K7O2F3 (space group Pnnm) by ML-r²SCAN + SOC => magnitude of the valence-band spin splitting 0.00 meV
SnBi16Te8Pb (space group I4/m) by ML-DFT (r2SCAN) => interband imaginary permittivity ε″ at 1 eV 47.8
Na3AgI4O16 (space group P2_1/m) by ML-hybrid DFT (HSE06) => birefringence 0.059
CsLiTeO4 (space group I-4) by ML-DFT (r2SCAN) => r2SCAN-calculated gap in the absence of spin-orbit effects 3.85 eV
Ba2CuAs2PN (space group Pmmn) by ML-r²SCAN+rVV10 => interband imaginary permittivity ε″ at 3 eV 8.2
La3Ni2Nb7 (space group Cmmm) by ML-DFT (r2SCAN) => average volume per atom 20.7 Å^3/atom
Sr2SmSbO6 (space group Fm-3m) by ML-DFT (r2SCAN) => Poisson's ratio 0.294
Ba2InTaO6 (space group C2/m) by ML-r²SCAN shifted to the HSE06 gap => direct optical absorption onset E_onset at 10 μm⁻¹ 6.27 eV
Sc2Al7Co2Ni18 (space group P4/mmm) by ML-DFT (r2SCAN) => reflectance R(λ_dip) 50.6 %
SrCu7O8 (space group P3m1) by ML-DFT (r2SCAN) => below-bandgap Fresnel reflectance 0.210
CaPdUO6 (space group P312) by ML-DFT (r2SCAN) => electron effective mass for density of states calculations 17.5 m₀
Bi2NiGeO6 (space group R3) by ML-DFT (r2SCAN) => maximum sphere-projected spin moment 1.64 μB